According to ML-DFT-r2SCAN, Sr₈Ca₃CdO₁₂ (#2) has an effective mass of holes of 2.68 mₑ.

According to ML-r2SCAN+rVV10, K₄ZrO₄ (#5) has an effective mass of holes of 12.4 mₑ.